# A fitted model's guesses for materials that may not exist

Formula  Space group  Case  Functional  Remark  Result
CrPSeS3  #12  interstitial phosphorus  ML-r2SCAN with HSE06 band edges  further charges may be stable  E(+1/0) - E_VBM 1.1 eV
Mg3Mo2S10  #4  -  ML-r2SCAN+U  -  heat of formation -0.9 eV per atom
CuP10  P-1  C on P's site  ML-r2SCAN+rVV10 with HSE06 band edges  further charges may be stable  E(0/−1) - E_VBM 0.5 eV
La6C3F2  #12  -  ML-HSE06  -  heat of formation -1.1 eV per atom
VMn4Co14  #2  -  ML-r²SCAN  -  estimated bandgap energy 0.0 eV
Sc2Ni2Al3  #63  neutral scandium vacancy, μ_Sc at the Sc-rich limit  ML-r²SCAN  -  formation energy 3.0 eV
CuBiW2O8  #15  bromine atom occupying an oxygen lattice site  ML-r2SCAN with HSE06 band edges  further charges may be stable  E(0/−1) - E_VBM 1.6 eV
junction between In0.8125Ga0.1875As0.8125Sb0.1875 and InAs1−xPx (x = 0.0625) (substrate: InAs(001))  -  -  ML-HSE06+SOC  this method failed a lab check  conduction band lineup (InAs0.9375P0.0625 measured from In0.8125Ga0.1875As0.8125Sb0.1875) 0.0 eV
Na on GaN(0001)  -  -  ML-r²SCAN  -  specific interfacial energy 1.3 J m⁻²
AuWF7  #1  -  ML-r2SCAN+U+rVV10  -  heat of formation -2.2 eV per atom
SrCuO2  #123  -  ML-r²SCAN  -  bulk modulus 127 GPa
CaNiSi3  #65  -  ML-PBEsol  -  ρ(300 K) 22 μΩ cm